# Approximate values from a learned model for materials that may not exist (not simulated directly)

Calculations on Pn-3m Cu2O(110) on P21/c LaVO4(010), fit 2 with ML-r2SCAN+rVV10 with HSE06 band edges yield a valence band offset Ev(Cu2O) − Ev(LaVO4) of 3.41 eV.
With ML-r2SCAN+rVV10 with HSE06 band edges, we obtain for P6_3/mmc silver aluminate (10-10)/Fm-3m lead sulfide (110) a valence band offset Ev(AgAlO2) − Ev(PbS) of -1.77 eV.
Calculations on P6_3mc beryllium oxide (10-10)/I-42d copper indium sulfide (110) with ML-r2SCAN+rVV10 with HSE06 band edges yield a valence band offset Ev(BeO) − Ev(CuInS2) of -3.31 eV.
Calculations on P4_2/nmc hafnium oxide (001)/R-3c gallium oxide (0001) with ML-r2SCAN+rVV10 with HSE06 band edges yield a valence band offset Ev(HfO2) − Ev(Ga2O3) of -0.89 eV.
Calculations on I4/mmm Rb2HgO2(001)/P2/c indium niobate (010) with ML-r2SCAN+rVV10 with HSE06 band edges yield a valence band offset Ev(Rb2HgO2) − Ev(InNbO4) of 2.15 eV.
With ML-r2SCAN+rVV10 with HSE06 band edges, we obtain for P-4m2 CdZnTe2(100) [zincblende (110)]/Ia-3 yttrium oxide (110) a valence band offset Ev(CdZnTe2) − Ev(Y2O3) of 2.12 eV.
Calculations on Fm-3m sodium selenide (110)/P-3m1 CaZn2As2(0001) with ML-r2SCAN+rVV10 with HSE06 band edges yield a valence band offset Ev(Na2Se) − Ev(CaZn2As2) of -1.94 eV.
Calculations on P42/mnm GeO2(100) on P41212 TeO2(110) with ML-r2SCAN+rVV10 with HSE06 band edges yield a valence band offset Ev(GeO2) − Ev(TeO2) of -2.69 eV.
With ML-r2SCAN+rVV10 with HSE06 band edges, we obtain for P-3c1 Mg4Ta2O9(0001)/P2_12_12_1 barium metasilicate (001), lattice match 2 a valence band offset Ev(Mg4Ta2O9) − Ev(BaSiO3) of 0.15 eV.
With ML-r2SCAN+rVV10 with HSE06 band edges, we obtain for P4_2/mnm magnesium fluoride (100)/I4/mmm barium peroxide (110) a valence band offset Ev(MgF2) − Ev(BaO2) of -5.74 eV.
With ML-r2SCAN+rVV10 with HSE06 band edges, we obtain for P6_3/mmc BaAgSb(10-12)/P6_3/mmc molybdenum diselenide (0001) a valence band offset Ev(BaAgSb) − Ev(MoSe2) of 1.31 eV.
With ML-r2SCAN+rVV10 with HSE06 band edges, we obtain for I4_1/a SrZnF4(001)/Pm-3m strontium zirconate (100) a valence band offset Ev(SrZnF4) − Ev(SrZrO3) of -2.76 eV.
Calculations on Fm-3m Ar(110) on P-3m1 HfSe2(0001) with ML-r2SCAN+rVV10 with HSE06 band edges yield a valence band offset Ev(Ar) − Ev(HfSe2) of -5.22 eV.
Calculations on F-43m SiGe(110)/P3_221 silica(01-11) with ML-r2SCAN+rVV10 with HSE06 band edges yield a valence band offset Ev(SiGe) − Ev(SiO2) of 4.25 eV.
Calculations on P2_1/m hafnium triselenide (10-1)/R-3m boron(11-20) with ML-r2SCAN+rVV10 with HSE06 band edges yield a valence band offset Ev(HfSe3) − Ev(B) of -0.44 eV.
Calculations on Fm-3m silver bromide (100)/I4_1/a barium tungstate (001) with ML-r2SCAN+rVV10 with HSE06 band edges yield a valence band offset Ev(AgBr) − Ev(BaWO4) of 2.43 eV.
With ML-r2SCAN+rVV10 with HSE06 band edges, we obtain for Fm-3m lithium sulfide (111)/P4/nmm PrSF(001) (remark: 4f levels left out) a valence band offset Ev(Li2S) − Ev(PrSF) of 0.98 eV.
With ML-r2SCAN+rVV10 with HSE06 band edges, we obtain for P2_1/c bismuth oxide (11-1)/P4_32_12 silica(101) a valence band offset Ev(Bi2O3) − Ev(SiO2) of 2.65 eV.
Calculations on R-3 CaPdF6(01-12)/P2_1/c arsenic trisulfide (010) with ML-r2SCAN+rVV10 with HSE06 band edges yield a valence band offset Ev(CaPdF6) − Ev(As2S3) of -3.38 eV.
Calculations on Cmc21 Bi2GeO5(110) on F-43m GaAs(110) with ML-r2SCAN+rVV10 with HSE06 band edges yield a valence band offset Ev(Bi2GeO5) − Ev(GaAs) of -2.61 eV.
With ML-r2SCAN+rVV10 with HSE06 band edges, we obtain for Fm-3m barium fluoride (110)/Pnma lanthanum ferrite (100) a valence band offset Ev(BaF2) − Ev(LaFeO3) of -3.47 eV.
With ML-r2SCAN+rVV10 with HSE06 band edges, we obtain for I-43m Li3NbO4(100) on R-3m RbLuS2(0001) a valence band offset Ev(Li3NbO4) − Ev(RbLuS2) of -4.53 eV.
Calculations on I4mm BST50(100) [perovskite (110)]/P6_3mc gallium nitride (0001)A, lattice match 2 with ML-r2SCAN+rVV10 with HSE06 band edges yield a valence band offset Ev(BaSrTi2O6) − Ev(GaN) of -0.73 eV.
Calculations on Pna2_1 cadmium diphosphide (100)/Fm-3m barium fluoride (111) with ML-r2SCAN+rVV10 with HSE06 band edges yield a valence band offset Ev(CdP2) − Ev(BaF2) of 4.91 eV.
With ML-r2SCAN+rVV10 with HSE06 band edges, we obtain for R-3 CaSnF6(01-12)/I4_1/a silver pertechnetate (001) a valence band offset Ev(CaSnF6) − Ev(AgTcO4) of -3.34 eV.
Calculations on I-42m Cu2CdGeTe4(110)/P3_121 barium zincate (01-12) with ML-r2SCAN+rVV10 with HSE06 band edges yield a valence band offset Ev(Cu2CdGeTe4) − Ev(BaZnO2) of 1.86 eV.
With ML-r2SCAN+rVV10 with HSE06 band edges, we obtain for I-42d magnesium germanium arsenide (100)/Immm RbO(001), lattice match 2 a valence band offset Ev(MgGeAs2) − Ev(RbO) of -0.09 eV.
With ML-r2SCAN+rVV10 with HSE06 band edges, we obtain for F-43m ZnS(100) on Fm-3m RbI(110) a valence band offset Ev(ZnS) − Ev(RbI) of 0.68 eV.
With ML-r2SCAN+rVV10 with HSE06 band edges, we obtain for Fm-3m strontium fluoride (110)/P-3m1 CaMg2Sb2(0001) a valence band offset Ev(SrF2) − Ev(CaMg2Sb2) of -6.79 eV.
Calculations on P312 SrGeTeO6(11-22)/Pmn2_1 silver thiophosphate (100) with ML-r2SCAN+rVV10 with HSE06 band edges yield a valence band offset Ev(SrGeTeO6) − Ev(Ag3PS4) of -2.43 eV.
With ML-r2SCAN+rVV10 with HSE06 band edges, we obtain for Pnma molybdenum trioxide (100)/R-3c chromia(01-12) a valence band offset Ev(MoO3) − Ev(Cr2O3) of -1.25 eV.
Calculations on Fm-3m RbCl(110) on P42/ncm AuBr(001) with ML-r2SCAN+rVV10 with HSE06 band edges yield a valence band offset Ev(RbCl) − Ev(AuBr) of -1.42 eV.